Machine-learning estimates, not calculations

* film of Pm-3m NdCd (110) on Immm Sr2PdO3 (001): ML-predicted r2SCAN+rVV10 (remark: this method failed a lab check: work of separation) interfacial work of separation 1.47 J/m2
* film of R-3m Sr3V2O8 (01-12) on Ia-3 Gd2O3 (110): ML-predicted r2SCAN+rVV10 interfacial work of separation 1.62 J/m2
* film of R-3m Ca2PI (10-14) on P4/nmm BiOI (001): ML-predicted r2SCAN+rVV10 interfacial work of separation 0.29 J/m2
* R-3m Ba3V2O8(01-12) on P4/nmm AgLaOS(001): ML-predicted r2SCAN+rVV10 interfacial work of separation 0.81 J/m2
* P63/mmc Os(10-11) on Pbcn Mo2C(010): ML-predicted r2SCAN+rVV10 interfacial work of separation 5.46 J/m2
* film of R-3 BaSnF6 (11-20) on P-3m1 SnS2 (0001): ML-predicted r2SCAN+rVV10 interfacial work of separation 0.2 J/m2
* P6/mmm LaZn5(10-10) on Pm-3m VRh3(100): ML-predicted r2SCAN+rVV10 interfacial work of separation 3.95 J/m2
* film of P6_3/mmc Co (10-10) on P-3m1 Ba5Nb4O15 (0001): ML-predicted r2SCAN+rVV10 (remark: this method failed a lab check: work of separation) interfacial work of separation 0.7 J/m2
* film of I4_1/amd LuVO4 (100) on P6_3/mmc SrIn2P2 (0001): ML-predicted r2SCAN+rVV10 interfacial work of separation 0.9 J/m2
* film of P6_3/mcm Zr5Ge3 (0001) on F-43m GaP (111)A: ML-predicted r2SCAN+rVV10 (remark: this method failed a lab check: work of separation) interfacial work of separation 2.82 J/m2
* P-3m1 MgO2H2(0001) on Pmn21 Cu2ZnSiS4(010): ML-predicted r2SCAN+rVV10 interfacial work of separation 0.23 J/m2
* Pnma ZrGe(001) on Pm-3m ScPt(111): ML-predicted r2SCAN+rVV10 interfacial work of separation 2.52 J/m2